Approximate values from a learned model (not simulated directly).

Compound, Method, Result
film of NbN(100) [Fm-3m] on YSi(010) [Cmcm], ML-r2SCAN+rVV10, ΔΦ (NbN relative to YSi) 0.74 eV
Fm-3m Al(100) on Imm2 Cu2SnTe3(121), ML-r2SCAN+rVV10, ΔΦ (Al relative to Cu2SnTe3) -0.24 eV
film of LaCu2(0001) [P6/mmm] on Ni3Se2(10-11) [R32], ML-r2SCAN+rVV10, ΔΦ (LaCu2 relative to Ni3Se2) -0.71 eV
Pm-3m TaIr3(100) on Pmmn Cu3Al(001), ML-r2SCAN+rVV10, ΔΦ (TaIr3 relative to Cu3Al) 0.41 eV
film of Ag(100) [Fm-3m] on Pd5B2(201) [C2/c], ML-r2SCAN+rVV10, ΔΦ (Ag relative to Pd5B2) -0.54 eV
film of Mg(0001) [P63/mmc] on NiMnSb(110) [F-43m], ML-r2SCAN+rVV10, ΔΦ (Mg relative to NiMnSb) -0.58 eV
film of Pd3Te2(010) [Cmcm] on TiGe2(111) [Fddd], ML-r2SCAN+rVV10, ΔΦ (Pd3Te2 relative to TiGe2) 0.33 eV
film of Be(0001) [P63/mmc] on Hf2Ge(112) [I4/mcm], ML-r2SCAN+rVV10, ΔΦ (Be relative to Hf2Ge) 1.60 eV
film of MoC(10-10) [P-6m2] on TaC(100) [Fm-3m], ML-r2SCAN+rVV10, ΔΦ (MoC relative to TaC) 1.80 eV
"Fm-3m HfB12(111) on Im-3m W(111), fit 3", ML-r2SCAN+rVV10, ΔΦ (HfB12 relative to W) 1.68 eV
film of Co2FeAl(110) [Fm-3m] on YGe3(001) [Cmcm], ML-r2SCAN+rVV10, ΔΦ (Co2FeAl relative to YGe3) 0.72 eV
film of TaSb2(001) [C2/m] on NiSi2(111) [Fm-3m], ML-r2SCAN+rVV10, ΔΦ (TaSb2 relative to NiSi2) -0.88 eV
"film of PtSi(100) [Pnma] on HfTe2(0001) [P-3m1], fit 2", ML-r2SCAN+rVV10, ΔΦ (PtSi relative to HfTe2) 0.20 eV
film of CrB(111) [Cmcm] on AuSn(10-10) [P63/mmc], ML-r2SCAN+rVV10, ΔΦ (CrB relative to AuSn) 0.82 eV
P6/mmm YSi2(10-11) on Fm-3m ZrC(100), ML-r2SCAN+rVV10, ΔΦ (YSi2 relative to ZrC) 0.01 eV
"film of Li(110) [Im-3m] on VH2(111) [Fm-3m], fit 3", ML-r2SCAN+rVV10, ΔΦ (Li relative to VH2) -1.26 eV
"film of IrO2(100) [P42/mnm] on Co2MnAl(111) [Fm-3m], fit 2", ML-r2SCAN+rVV10, ΔΦ (IrO2 relative to Co2MnAl) 2.09 eV
film of Nb2AlC(0001) [P63/mmc] on TaP(001) [I41md], ML-r2SCAN+rVV10, ΔΦ (Nb2AlC relative to TaP) 0.26 eV
film of SrMg(100) [Pm-3m] on ScSb(100) [Fm-3m], ML-r2SCAN+rVV10, ΔΦ (SrMg relative to ScSb) -0.97 eV
film of RuB2(100) [Pmmn] on Mo2GaC(0001) [P63/mmc], ML-r2SCAN+rVV10, ΔΦ (RuB2 relative to Mo2GaC) 0.48 eV
"film of YGe3(010) [Cmcm] on TbAs(100) [Fm-3m], fit 2", ML-r2SCAN+rVV10, ΔΦ (YGe3 relative to TbAs) -0.30 eV
R-3m B13C2(01-15) on Pm-3m AuZn(100), ML-r2SCAN+rVV10, ΔΦ (B13C2 relative to AuZn) 0.65 eV
film of YZn(100) [Pm-3m] on TaO2(100) [P42/mnm], ML-r2SCAN+rVV10, ΔΦ (YZn relative to TaO2) -1.21 eV
film of LaMg3(110) [Fm-3m] on TiB(001) [Pnma], ML-r2SCAN+rVV10, ΔΦ (LaMg3 relative to TiB) -0.17 eV